However they are worded, all statements below give machine-learned estimates of the named method's results, not calculations or measurements. Some random noise has been added.

The ML-HSE06 hybrid DFT value of the binding energy (positive if they attract) (between neutral defects) for the complex formed by a Pd atom occupying an Al lattice site and a Cr atom occupying an Al lattice site in θ-Al2O3 (C2/m) is 0.9 eV.
System: silver(001) on zirconium nitride (001) with 10.5 atoms/nm² of Cl where the two meet (remark: not checked against measurements); functional: ML-r2SCAN meta-GGA; interfacial work of separation: about 0.88 J/m^2.
The short answer is that the ML-HSE06 hybrid DFT pair binding energy for neutral defects (positive = bound) for Cl on Si's site next to interstitial Na in diamond cubic Si (Fd-3m) is 1.9 eV.
The ML-HSE06 hybrid DFT binding energy of the complex (neutral defects, energy cost of separating the pair) for the complex formed by an interstitial Pt atom and substitutional Ga on the Si site (Pt$_\text{i}$–Ga$_\text{Si}$) in zinc-blende SiGe (ordered arrangement of the alloy atoms) is about 1.2 eV.
ML-HSE06 hybrid DFT predicts the binding energy (> 0 is attractive) for neutral defects for a vacancy of Ge next to Zn on Si's site in zinc-blende SiGe (F-43m, an ordered alloy) to be 0.9 eV.
For an interface holding Mg at an areal density of 4.5 nm^-2 between nickel monoaluminide (110) and WSi-terminated pentatungsten trisilicide (110) (remark: this method has passed no lab check, and failed one on pairs that react), the work of separation (relaxed, with the impurity staying on whichever surface gives the lower energy) expected from ML-r2SCAN+rVV10 is about 1.94 J/m^2.
If you need the work of separation (relaxed separated slabs minus the joined interface, per unit area, with the impurity on its preferred side) for the interface between calcium(001) and WC-terminated ditungsten carbide (110) containing 8.4e14 S atoms per square centimetre (remark: not checked against measurements), ML-r2SCAN meta-GGA gives 1.41 J/m^2.
At the ML-r2SCAN meta-GGA level, the dopant segregation energy for the Zn<sub>0.7</sub>Zr<sub>0.3</sub>O<sub>1.3</sub>/silicon(001) heterointerface hosting one N atom in place of a host Si atom (remark: an idealized interface; a learned potential made the glass) is -1.75 eV.
For the Agᵢ–Pdᵢ center in 2H-tungsten disulphide, the ML-HSE06 hybrid DFT Eb for neutral defects (positive means attraction) is 0.6 eV.
With exchange and correlation described by ML-HSE06 hybrid DFT, the binding energy (positive if they attract) (between neutral defects) for a Cd–Sc defect pair (Cd_Si–Sc_Ge) in zinc-blende Si0.5Ge0.5 (alloy in an ordered configuration) is 1.14 eV.
Here the work of adhesion (energy per area to part the interface into relaxed surfaces, leaving the impurity where the energy is lower) for an interface holding C at a coverage of 3/4 ML between aluminum(111) and V-terminated vanadium diboride (0001) (remark: not checked against measurements) is given by ML-r2SCAN meta-GGA as about 4.2 J/m^2.
